According to ML-r2SCAN+rVV10, 2L-Re3Se4Br (remark: this method failed a lab check) has a work of separation of 0.334 J/m².
According to ML-r2SCAN meta-GGA, a Pt2Au2ZrO5(132) slab in #31 has a work function of 5.51 eV.
According to ML-r2SCAN meta-GGA, Cu2AuSiS4 in #121 (remark: without LO-TO splitting) has a highest zone-center phonon of 495 cm⁻¹.
At the ML-r2SCAN meta-GGA level, silica covered by CuV (remark: a learned potential made the glass) shows a unrelaxed work of separation of 0.69 J/m².
At the ML-r2SCAN with HSE06 band edges level, Rh2P on Si(001) (remark: this method failed a lab check) shows an electron barrier of 0.49 eV.
At the ML-r2SCAN+rVV10 level, tetragonal tin dioxide (110) with a tetragonal zirconia(001) overlayer (remark: this method failed a lab check) shows a work of separation of 1.55 J/m².
According to ML-r2SCAN+rVV10 with HSE06 band edges, Fm-3m Pt(111) on Imma Zn2SnO4(001) [spinel (100)] (remark: this method failed a lab check) has an electron barrier of 0.79 eV.
According to an ML model of a dielectric-dependent hybrid + spin-orbit coupling, K0.5Ag0.5NbO3/Y0.5Bi0.5GaO3 on NdGaO3(001) (remark: this method failed a lab check) has an electron barrier from the first layer into the second of 2.17 eV.
At the ML-r2SCAN meta-GGA level, the (010) surface of Cs2PbTe4 in Pnma (from the bulk band edges) shows an ionization energy of 4.11 eV.
According to ML-r2SCAN meta-GGA, a neutral missing Al atom (v_{Al}) in Sn2CrAl in #146 (at the Al-rich extreme) has a formation energy of 0.94 eV.
At the ML-HSE06 hybrid DFT level, ordered CsAl0.5Ga0.5F4 in #60 shows a predicted band gap of 8.57 eV.
According to ML-r2SCAN+rVV10, F-43m ZnS(110) on P213 FeSi(100) (remark: this method failed a lab check) has a work of separation of 1.26 J/m².